{"formula": "β-Al₀.₅In₀.₂₅Ga₁.₂₅O₃/β-Ga₀.₅Al₁.₅O₃ heterojunction, strained to β-Al₀.₅In₀.₅GaO₃ (2̄01)", "xc": "an ML model of a dielectric-dependent hybrid + SOC", "remark": "this method failed a lab check", "conduction band offset ΔEc (positive if lower in β-Al₀.₅In₀.₂₅Ga₁.₂₅O₃) [eV]": 0.81}
{"formula": "NaNbO3/CaHf0.25Ti0.75O3 on CaTiO3(001)", "xc": "an ML model of a dielectric-dependent hybrid + SOC", "remark": "this method failed a lab check", "conduction band offset ΔEc (positive if lower in NaNbO₃) [eV]": 0.67}